Machine-learning estimates, not calculations

orthorhombic BaPd(010)/hexagonal ZrB2(11-20)
functional: ML-estimated r²SCAN+rVV10
work of interfacial separation: 1.78 J/m²

cubic BaNbO3(100)/cubic ZnGa2O4(100)
functional: ML-estimated r²SCAN+rVV10
remark: this method failed a lab check: work of separation
work of interfacial separation: 3.13 J/m²

tetragonal CuAlS2(110)/orthorhombic LiC(101)
functional: ML-estimated r²SCAN+rVV10
work of interfacial separation: 0.71 J/m²

Rh(001) bonded to GaN(10−10)
functional: ML-estimated r²SCAN+rVV10
remark: this method failed its lab check
work of separation (WoS): 2.92 J/m²

P63/mmc Nd(0001) on Pbam Ru5Si3(010)
functional: ML-estimated r²SCAN+rVV10
work of interfacial separation: 3.72 J/m²

hexagonal CdS(10-10)/trigonal SrMg2Sb2(0001)
functional: ML-estimated r²SCAN+rVV10
work of interfacial separation: 0.79 J/m²

orthorhombic TiSi(001)/monoclinic Ba2Bi2O5(100)
functional: ML-estimated r²SCAN+rVV10
remark: this method failed a lab check: work of separation
work of interfacial separation: 1.41 J/m²

Cmcm Y3Ge4(001) on P-6m2 WN(10-10)
functional: ML-estimated r²SCAN+rVV10
work of interfacial separation: 1.84 J/m²

monoclinic Ir4Si5(001)/CsCl-type ThTe(110)
functional: ML-estimated r²SCAN+rVV10
work of interfacial separation: 2.3 J/m²

hexagonal NbB2(10-11)/orthorhombic GeSe(100)
functional: ML-estimated r²SCAN+rVV10
remark: this method failed a lab check: work of separation
work of interfacial separation: 0.92 J/m²

tetragonal NiF2(110)/orthorhombic FeSe2(101)
functional: ML-estimated r²SCAN+rVV10
work of interfacial separation: 0.4 J/m²

tetragonal Sn(100)/hexagonal Pd2Ge(11-21)
functional: ML-estimated r²SCAN+rVV10
work of interfacial separation: 1.7 J/m²

bcc Mo(110)/cubic CuI(100)
functional: ML-estimated r²SCAN+rVV10
remark: this method failed a lab check: work of separation
work of interfacial separation: 1.9 J/m²

α-V3S(110)/cubic TiRu(100)
functional: ML-estimated r²SCAN+rVV10
work of interfacial separation: 4.91 J/m²

Rh(001) bonded to TaB(101)
functional: ML-estimated r²SCAN+rVV10
remark: this method has passed no lab check, and failed one on pairs that react
work of separation (WoS): 5.21 J/m²

cubic TiW(100) [bcc (100)]/α-V3S(110)
functional: ML-estimated r²SCAN+rVV10
work of interfacial separation: 4.85 J/m²

cubic HfRu(110)/rhombohedral As(0001)
functional: ML-estimated r²SCAN+rVV10
work of interfacial separation: 2.16 J/m²

Ag(111) bonded to CaCO3(10−14)
functional: ML-estimated r²SCAN+rVV10
remark: this method failed a lab check: a work of adhesion's change between two substrates
work of separation (WoS): 0.53 J/m²

body-centered tetragonal In(110)/orthorhombic YCuS2(100)
functional: ML-estimated r²SCAN+rVV10
remark: this method failed a lab check: work of separation
work of interfacial separation: 0.57 J/m²

Sb(0001) bonded to NiGe(111)
functional: ML-estimated r²SCAN+rVV10
remark: this method has passed no lab check, and failed one on pairs that react
work of separation (WoS): 0.85 J/m²

orthorhombic YFeO3(100)/α-CdP2(100)
functional: ML-estimated r²SCAN+rVV10
work of interfacial separation: 1.13 J/m²

cubic FeNi3(100)/tetragonal MoO2(001)
functional: ML-estimated r²SCAN+rVV10
work of interfacial separation: 3.09 J/m²

α-V2C(010)/cubic FeCo(110)
functional: ML-estimated r²SCAN+rVV10
work of interfacial separation: 4.58 J/m²

antifluorite Rh2P(111)/cubic LaH2(111)
functional: ML-estimated r²SCAN+rVV10
work of interfacial separation: 2.88 J/m²